Output of a DFT surrogate for materials that may not exist (not calculations).

Crystal & Space group & Theory & C$_{11}$ [GPa] \\
\hline
MgPu$_3$Sc$_2$Zn$_4$ & No. 115 & ML-r2SCAN meta-GGA & 94 \\